Surrogate-model predictions for known or invented materials:

Mg₃Rh₃Ga (Cmmm, orthorhombic) by ML-r²SCAN -> reflectance at 550 nm 55.7 %
Mg₂AlGaAgTe₄ (P6̄2m, hexagonal) by ML-r²SCAN+rVV10 -> reflectance at 550 nm 28.3 %